For comparison, Sb$_4$S$_5$Cl$_{1.96}$Br$_{0.04}$ has an ML-estimated enthalpy of formation ΔH_f of -0.46 eV/atom.